- film of Ir₃Ni on HfO₂, with 4.5 interfacial O atoms per nm²: ML-DFT-r2SCAN (remark: a learned potential made the glass) unrelaxed work of separation 2.09 J/m^2
- film of crystalline Mo₃Ta on Al₂O₃: ML-DFT-r2SCAN (remark: a learned potential made the glass) unrelaxed work of separation 2.44 J/m^2
- Sn3Sb on amorphous HfO2: ML-DFT-r2SCAN (remark: a learned potential made the glass) unrelaxed work of separation 0.41 J/m^2
- film of CaIn on HfO₂: ML-DFT-r2SCAN (remark: a learned potential made the glass) unrelaxed work of separation 2.50 J/m^2
- film of largely disordered ScHf on ZrO₂: ML-DFT-r2SCAN (remark: a learned potential made the glass) unrelaxed work of separation 5.09 J/m^2
- film of crystalline ZrSrN₂ on HfSiO₄, with 4.5 interfacial O atoms per nm²: ML-DFT-r2SCAN (remark: a learned potential made the glass) unrelaxed work of separation 2.42 J/m^2
- largely disordered AlPt on amorphous HfSiO4: ML-DFT-r2SCAN (remark: a learned potential made the glass) unrelaxed work of separation 1.55 J/m^2
- film of Y₃W on HfO₂: ML-DFT-r2SCAN (remark: a learned potential made the glass) unrelaxed work of separation 3.57 J/m^2
- film of W₃Au on Al₂O₃, with 7 interfacial O atoms per nm²: ML-DFT-r2SCAN (remark: a learned potential made the glass) unrelaxed work of separation 1.88 J/m^2
- film of AlW on HfO₂, with 2 interfacial O atoms per nm²: ML-DFT-r2SCAN (remark: a learned potential made the glass) unrelaxed work of separation 2.88 J/m^2
- CdHf on amorphous ZrO2 with 7 O/nm² between them: ML-DFT-r2SCAN (remark: a learned potential made the glass) unrelaxed work of separation 3.87 J/m^2
- film of PtV on HfO₂: ML-DFT-r2SCAN (remark: a learned potential made the glass) unrelaxed work of separation 2.92 J/m^2
- film of V₃Rh on SiO₂: ML-DFT-r2SCAN (remark: a learned potential made the glass) unrelaxed work of separation 1.83 J/m^2
- Ag on amorphous SiO2: ML-DFT-r2SCAN (remark: a learned potential made the glass) unrelaxed work of separation 0.19 J/m^2
- ScTa on amorphous ZrO2 with 4.5 O/nm² between them: ML-DFT-r2SCAN (remark: a learned potential made the glass) unrelaxed work of separation 4.34 J/m^2
- film of crystalline HfWC₂ on ZrO₂: ML-DFT-r2SCAN (remark: a learned potential made the glass) unrelaxed work of separation 2.20 J/m^2
- film of Os₃Mo on HfO₂: ML-DFT-r2SCAN (remark: a learned potential made the glass) unrelaxed work of separation 2.53 J/m^2
- Sb3Ni on amorphous Al2O3 with 4.5 O/nm² between them: ML-DFT-r2SCAN (remark: a learned potential made the glass) unrelaxed work of separation 1.72 J/m^2
- film of IrAg on HfO₂: ML-DFT-r2SCAN (remark: a learned potential made the glass) unrelaxed work of separation 0.73 J/m^2
- film of Co₃Al on Al₂O₃: ML-DFT-r2SCAN (remark: a learned potential made the glass) unrelaxed work of separation 1.70 J/m^2
- film of crystalline Zr₃TiN₄ on Al₂O₃: ML-DFT-r2SCAN (remark: a learned potential made the glass) unrelaxed work of separation 1.63 J/m^2
- crystalline Nb3YN4 on amorphous HfO2 with 4.5 O/nm² between them: ML-DFT-r2SCAN (remark: a learned potential made the glass) unrelaxed work of separation 4.55 J/m^2
- crystalline WN on amorphous ZrO2: ML-DFT-r2SCAN (remark: a learned potential made the glass) unrelaxed work of separation 2.71 J/m^2
- film of BaTa on ZrO₂: ML-DFT-r2SCAN (remark: a learned potential made the glass) unrelaxed work of separation 2.66 J/m^2